Machine-learning estimates, not calculations

Crystal  Functional  Remark  Result
monoclinic Ir4Si5(100)/orthorhombic LaAsTe(100) interface  ML-r2SCAN+rVV10  this method failed a lab check: work of separation  ideal work of separation (W_sep) 1.17 J/m^2
hexagonal WC(10-11)/orthorhombic PbCl2(001) interface  ML-r2SCAN+rVV10  this method failed a lab check: work of separation  ideal work of separation (W_sep) 1.13 J/m^2
tetragonal NbIr(110)/tetragonal CdZnTe2(001) [zincblende (100)] interface  ML-r2SCAN+rVV10  this method failed a lab check: work of separation  ideal work of separation (W_sep) 1.98 J/m^2
tetragonal BaZrN2(001)/monoclinic As2Se3(010) interface  ML-r2SCAN+rVV10  -  ideal work of separation (W_sep) 0.58 J/m^2
Pnma NiGe(011) on Fm-3m Ir(111)  ML-r2SCAN+rVV10  -  ideal work of separation (W_sep) 3.29 J/m^2
Ta(110) on CaWO4(001) (scheelite structure)  ML-r2SCAN+rVV10  this method failed a lab check: a work of adhesion's change between two substrates  separation work 1.68 J/m^2
tetragonal Zr3Si(100)/cubic ZrMo2(100) interface  ML-r2SCAN+rVV10  -  ideal work of separation (W_sep) 4.39 J/m^2
cubic Au(111)/cubic Mo3Ge(100) interface  ML-r2SCAN+rVV10  -  ideal work of separation (W_sep) 3.09 J/m^2